Estimates from a network trained on simulations (not simulated directly):

## TaCr2–AlAs(110) interface
ML-r2SCAN with HSE06 band edges results
remark: this method failed a lab check
Schottky barrier to the conduction band: 0.7 eV

## La6MgSb2 in P-62m, pair of Sb_Mg and Mg_Sb antisite defects, charge: 0
ML-r2SCAN+rVV10 results
energy cost of swapping two nearby atoms: 0.5 eV

## amorphous Lu8Te92
ML-r2SCAN+rVV10 results
remark: a learned potential made the glass
dens.: 5.8 g/cm^3

## Ti2V2O7 in C2/m, carbon-on-oxygen substitution, under the most favorable growth conditions for the defect
ML-r2SCAN with HSE06 band edges results
remark: further charges may be stable
defect formation energy with E_F halfway between the VBM and CBM: 3.8 eV

## ReB2 on AlGaN2(000-1)
ML-r2SCAN with HSE06 band edges results
remark: this method failed a lab check
Schottky barrier to the conduction band: 1.6 eV

## junction between In0.9375Al0.0625As0.875P0.125 and InAs0.75P0.25 on GaAs(001)
ML-HSE06 + spin-orbit coupling results
remark: this method failed a lab check
hole barrier from In0.9375Al0.0625As0.875P0.125 into InAs0.75P0.25: 0.0 eV

## film of In(101) on LaScO3(100)
ML-r2SCAN+rVV10 results
remark: this method failed a lab check
ideal work of separation (W_sep): 0.8 J/m2

## BiPO4 in P21/m, In on Bi's site
ML-HSE06 results
remark: further charges may be stable
acceptor ionization energy (0/-1): 3.3 eV

## UI2Br2 in Immm
ML-r2SCAN+rVV10 results
conduction-band effective mass: 7 m_e

## YPS (Y2Si2O7) in C2/m, cobalt-on-silicon substitution
ML-HSE06 results
remark: further charges may be stable
acceptor ionization energy (0/-1): 1.7 eV

## amorphous Si86B7Zr7 oxide
ML-r2SCAN+rVV10 results
remark: a learned potential made the glass
formation energy: -3.0 eV/atom

## Na2RbBiBr6 in P21/c
ML-r2SCAN+rVV10 results
predicted energy band gap: 3.9 eV

## Ca4TiAs4 in P-43n, (1 1 0) facet
ML-r2SCAN+rVV10 results
surface energy γ: 1.0 J/m2

## GeAlF5 in C2/c
ML-r2SCAN+U results
conduction-band effective mass: 1.2 m_e

## CrV3(PO4)6 in P1
ML-r2SCAN+U results
remark: without LO-TO splitting
ω_max(Γ): 1206 cm⁻¹

## DyIr6Ga4 in P6/mmm
ML-r2SCAN, quasi-harmonic to first order results
mean linear thermal expansion coefficient at 300 K from r2SCAN: 8 ppm/°C